crystal & space group & theory & me*[001] [mₑ] \\
\hline
PbMg16Ti7O32 & C2 & ML-r²SCAN & 3.6 \\